Values estimated by a neural network for known or invented materials.

We ran ML-DFT (r2SCAN) on the (100) surface of RbF (Fm-3m) and found that its ionisation energy is 6.15 eV. When the (0001) surface of CuZr2N3 (R-3m) is calculated with ML-DFT (r2SCAN), the ionisation energy is 4.82 eV. We ran ML-r2SCAN+rVV10 on SrS(2 1 1) (Fm3̄m) and found that its ionisation energy is 4.55 eV. When Li₈Zr₇N₁₂(3 1 1̄) (C2/m) is calculated with ML-DFT (r2SCAN), the ionisation energy is 3.90 eV. When YBiGa₂(BO₃)₄(1 0 1̄) (P1̄) is calculated with ML-DFT (r2SCAN), the ionisation energy is 6.85 eV. We ran ML-DFT (r2SCAN) on Rb₆Pb₄Se₉S(3 1 0) (P4₂/n) and found that its ionisation energy is 4.31 eV. We ran ML-r2SCAN+rVV10 on BaCa₂P₂(101̄1) (P3̄m1) and found that its ionisation energy is 3.42 eV. When the (11-20) surface of Ba4SnO6 (R-3c) is calculated with ML-DFT (r2SCAN), the ionisation energy is 3.59 eV.